Neural-network predictions for real and hypothetical materials (not first-principles results)

With ML-r2SCAN meta-GGA, we obtain for the Ca-Zn-Pd compound CaZn4Pd5 (space group P4/mmm, #123) a 12 component of the elastic stiffness tensor in Voigt notation of 99 GPa.
Calculations on Se1 Si1 (space group Cmc2_1, #36) with ML-r²SCAN+rVV10 yield a 12 component of the elastic stiffness tensor in Voigt notation of 11 GPa.
With ML-r²SCAN+rVV10, we obtain for Cs2NdScS4 (cesium neodymium scandium sulfide) (space group P2/c, #13) a 12 component of the elastic stiffness tensor in Voigt notation of 25 GPa.
With ML-r2SCAN meta-GGA, we obtain for HfZr2C (hafnium zirconium carbide) (space group R-3m, #166) a 12 component of the elastic stiffness tensor in Voigt notation of 68 GPa.
Calculations on the Ni-Cu-Ga compound Ni2Cu3Ga8 (space group Cmmm, #65) with ML-r2SCAN meta-GGA yield a 12 component of the elastic stiffness tensor in Voigt notation of 78 GPa.
Calculations on Zr2LuGe2 (zirconium lutetium germanide) (space group P31m, #157) with ML-r2SCAN meta-GGA yield a 12 component of the elastic stiffness tensor in Voigt notation of 68 GPa.
Calculations on BaRh4As12 (barium rhodium arsenide) (space group Im-3, #204) with ML-r2SCAN meta-GGA yield a 12 component of the elastic stiffness tensor in Voigt notation of 67 GPa.
Calculations on the Mg-Co-Au compound Mg3Co2Au3 (space group P-62m, #189) with ML-r2SCAN meta-GGA yield a 12 component of the elastic stiffness tensor in Voigt notation of 77 GPa.
With ML-r2SCAN meta-GGA, we obtain for ScPtCuIn (space group F-43m) a 12 component of the elastic stiffness tensor in Voigt notation of 120 GPa.
With ML-r²SCAN+rVV10 and r²SCAN, we obtain for AgZn2GaTe4 (silver zinc gallium telluride) (space group I-42m, #121) a 12 component of the elastic stiffness tensor in Voigt notation of 42 GPa.
Calculations on the Mg-Sc-Tl-Sn compound Mg6Sc3Tl6Sn (space group R3m, #160) with ML-r2SCAN meta-GGA yield a 12 component of the elastic stiffness tensor in Voigt notation of 40 GPa.
Calculations on the Sc-Ru-Ag compound Sc6Ru5Ag (space group Immm, #71) with ML-r2SCAN meta-GGA yield a 12 component of the elastic stiffness tensor in Voigt notation of 92 GPa.
Calculations on C18H18Br2As2O2 (space group P-1, #2) with ML-r²SCAN+rVV10 yield a 12 component of the elastic stiffness tensor in Voigt notation of 6 GPa.
Calculations on B12 Cs2 F12 (space group P312, #149) with ML-r2SCAN meta-GGA yield a 12 component of the elastic stiffness tensor in Voigt notation of 14 GPa.
Calculations on ScTiPd2Ga4 (space group Amm2) with ML-r2SCAN meta-GGA yield a 12 component of the elastic stiffness tensor in Voigt notation of 116 GPa.
With ML-r2SCAN meta-GGA, we obtain for the Cu-Ni-Zn compound Cu2NiZn3 (space group R-3m, #166) a 12 component of the elastic stiffness tensor in Voigt notation of 120 GPa.
Calculations on Sr2Rh4Sb3 (space group I-4m2) with ML-r2SCAN meta-GGA yield a 12 component of the elastic stiffness tensor in Voigt notation of 62 GPa.
Calculations on Cr3Mo (space group P4/mmm) with ML-r2SCAN meta-GGA yield a 12 component of the elastic stiffness tensor in Voigt notation of 51 GPa.
Calculations on HfCr6P4 (space group P-6m2) with ML-r2SCAN meta-GGA yield a 12 component of the elastic stiffness tensor in Voigt notation of 67 GPa.
With ML-r2SCAN meta-GGA, we obtain for B3 La4 O2 Sr3 (space group Cccm, #66) a 12 component of the elastic stiffness tensor in Voigt notation of 21 GPa.
With ML-r2SCAN meta-GGA, we obtain for Ti2TaB6 (titanium tantalum boride) (space group P6/mmm, #191) a 12 component of the elastic stiffness tensor in Voigt notation of 87 GPa.
With ML-r²SCAN+rVV10, we obtain for As1 Co2 S1 (space group R-3m, #166) a 12 component of the elastic stiffness tensor in Voigt notation of 76 GPa.
With ML-r2SCAN meta-GGA, we obtain for the Zr-Cr-Fe compound Zr4CrFe5 (space group P4/mmm, #123) a 12 component of the elastic stiffness tensor in Voigt notation of 67 GPa.
Calculations on Ca2 Ge2 Si1 Ta1 (space group Fmmm, #69) with ML-r2SCAN meta-GGA yield a 12 component of the elastic stiffness tensor in Voigt notation of 39 GPa.
With ML-r2SCAN meta-GGA, we obtain for RbB3O5 (space group P212121) a 12 component of the elastic stiffness tensor in Voigt notation of 16 GPa.
Calculations on the Hf-Rh-Cu-Pt compound Hf2RhCuPt4 (space group Amm2, #38) with ML-r2SCAN meta-GGA yield a 12 component of the elastic stiffness tensor in Voigt notation of 179 GPa.
With ML-r2SCAN meta-GGA, we obtain for Cr1 F3 Nb2 (space group R-3m, #166) a 12 component of the elastic stiffness tensor in Voigt notation of 60 GPa.
Calculations on MgGaAlO3Se (space group P1) with ML-r²SCAN+rVV10 yield a 12 component of the elastic stiffness tensor in Voigt notation of 73 GPa.
Calculations on Ca1 Mn2 O10 P2 (space group Fdd2, #43) with ML-r²SCAN+U and HSE06 yield a 12 component of the elastic stiffness tensor in Voigt notation of 76 GPa.
Calculations on the Sc-Au-Sn compound ScAu3Sn2 (space group C2/m, #12) with ML-r2SCAN meta-GGA yield a 12 component of the elastic stiffness tensor in Voigt notation of 78 GPa.
Calculations on the Mn-Ga-Be compound MnGa2Be (space group P6_3/mmc, #194) with ML-r2SCAN meta-GGA yield a 12 component of the elastic stiffness tensor in Voigt notation of 51 GPa.
With ML-r²SCAN+rVV10, we obtain for YSe (yttrium selenide) (space group C2/m, #12) a 12 component of the elastic stiffness tensor in Voigt notation of 39 GPa.